Calculated results with some random noise added

Task: estimate the approximate HSE06 result for La on Hf's site next to Zr on Hf's site in HfO2 in Pca21.
Answer: charge-conserving binding energy for La_Hf(0) + Zr_Hf(0) → La_Hf–Zr_Hf(0) 0.37 eV